Estimates for ideal, clean interfaces

Formula; Functional; Remark; Work of separation [J/m²]
cubic Nb3Au (110) grown on cubic CuI (110); ML-estimated r2SCAN+rVV10; this method failed a lab check: work of separation; 2.1
tetragonal TiAlN2 (001) [rock salt (100)] grown on tetragonal TaRu (101); ML-estimated r2SCAN+rVV10; -; 3.9
tetragonal ScPO4 (110) grown on tetragonal Sr3SiO5 (110); ML-estimated r2SCAN+rVV10; -; 1.2
Ta (110) on TaN-terminated ε-Fe2N-type Ta2N (11−21); ML-estimated r2SCAN+rVV10; this method has passed no lab check, and failed one on pairs that react; 4.6
tetragonal HfSiS (001) grown on tetragonal TaAs (001); ML-estimated r2SCAN+rVV10; -; 3.2
R-3m NaHoS2(10-14) on I4/mmm Sr2ZnN2(001); ML-estimated r2SCAN+rVV10; -; 1.2
orthorhombic PtGe2 (010) grown on monoclinic CoGe (110); ML-estimated r2SCAN+rVV10; -; 2.8
cubic LaRu2 (110) grown on tetragonal CuGaS2 (110); ML-estimated r2SCAN+rVV10; this method failed a lab check: work of separation; 2.3
hexagonal Hf5Si3 (0001) grown on cubic Ag2MoO4 (111); ML-estimated r2SCAN+rVV10; this method failed a lab check: work of separation; 2.5
Ni (001) on Ga-terminated 211 MAX-type Ti2GaC (0001); ML-estimated r2SCAN+rVV10; this method has passed no lab check, and failed one on pairs that react; 4.4
orthorhombic CuSe2 (010) grown on cubic LuIr2 (110); ML-estimated r2SCAN+rVV10; -; 3
cubic Pd (110) grown on orthorhombic CaCl2 (100); ML-estimated r2SCAN+rVV10; this method failed a lab check: work of separation; 0.7